Estimated by a model fitted to DFT

Q: What does surrogate DFT-HSE06 give for a defect pair of In on the Zr site and N on the O site (In<sub>Zr</sub>–N<sub>O</sub>) in hafnium zirconate (HfZrO<sub>4</sub>) (Pc, No. 7) (atomically ordered alloy) (remark: shallow levels aren't counted)?
A: The transition level above valence band (+3/+2) is 1.48 eV.

Q: What does ML-DFT-HSE06 give for a defect pair of a substitutional P atom and Co at an interstitial site (P<sub>Si</sub>–Co<sub>i</sub>) in diamond cubic elemental silicon (Fd-3m, No. 227) (remark: shallow levels aren't counted)?
A: The transition level above valence band (+2/+1) is 0.6 eV.

Task: estimate the ML-DFT-HSE06 result for a vacancy of C next to interstitial Mn in 4H-SiC (P63mc) (remark: shallow levels aren't counted).
Answer: transition level above valence band (+1/0) 1.82 eV

Q: What does ML-DFT-HSE06 give for a defect pair of Be on the La site and Se on the O site (Be<sub>La</sub>–Se<sub>O</sub>) in A-lanthanum(III) oxide (remark: shallow levels aren't counted)?
A: The transition level above valence band (+1/-1) is 2.05 eV.

Task: estimate the estimated DFT-HSE06 result for a defect pair of N on the O site and the O self-interstitial (N<sub>O</sub>–O<sub>i</sub>) in β-gallia (remark: shallow levels aren't counted).
Answer: transition level above valence band (+3/+2) 1.23 eV

Q: What does estimated DFT-HSE06 give for a defect pair of P on the Ca site and a Ca monovacancy (P<sub>Ca</sub>–V<sub>Ca</sub>) in cubic calcium difluoride (remark: shallow levels aren't counted)?
A: The transition level above valence band (+3/+2) is 0.72 eV.

Q: What does ML-DFT-HSE06 give for a defect pair of As on the Si site and Mg on the Ge site (As<sub>Si</sub>–Mg<sub>Ge</sub>) in zinc-blende SiGe (F-43m, No. 216) (atomically ordered alloy) (remark: shallow levels aren't counted)?
A: The transition level above valence band (+1/-1) is 0.05 eV.

Q: What does ML-predicted DFT-HSE06 give for a defect pair of C on the Sc site and Si on the Sc site (C<sub>Sc</sub>–Si<sub>Sc</sub>) in bixbyite scandium(III) oxide (remark: shallow levels aren't counted)?
A: The transition level above valence band (0/-2) is 4.57 eV.